- Ba3Sr2Ca15F40 [#2]: ML-r2SCAN shifted to the HSE06 gap limiting efficiency of a 0.5-micrometre-thick solar cell based on the direct absorption spectrum 0.0 %